In place of calculations or measurements, all entries below give a machine-learned model's estimate of what the named method would yield. Some random noise has been added.

The short answer is that the ML-predicted r2SCAN meta-GGA minimum segregation energy (interface minus semiconductor interior, at the most favourable site) for the Te_Si substitutional defect at the junction of CoSi and SiGe(100) (remark: an idealized interface) is -1.25 eV.
Question: For N at a site normally held by Si placed at the Zr (hcp)-on-Si(111) interface (remark: an idealized interface), what is the dopant segregation energy (best interface site relative to the semiconductor interior, negative if the interface is preferred) in ML-predicted r2SCAN meta-GGA? Answer: -2.49 eV.
System: Sn occupying one Si site at an interface site in the Ti2Ga3/Si(100) stack (remark: an idealized interface); functional: ML-predicted r2SCAN meta-GGA; segregation energy per atom (most stable interface position minus a position inside the semiconductor): about -0.3 eV.
In the ML-predicted r2SCAN meta-GGA description of a single Al interstitial at the boundary between Si(100) and a film of a-Zr0.6Tm0.4O1.54N0.17 (remark: an idealized interface; a learned potential made the glass), the interfacial segregation energy (energy at the preferred interface site, taking the semiconductor interior as zero) is -7.36 eV.
The ML-predicted r2SCAN meta-GGA data give the best-site segregation energy (interface minus semiconductor interior) for interstitial Zn in the interfacial region of Y5Ge3/Si(111) (remark: an idealized interface) as -1.85 eV.
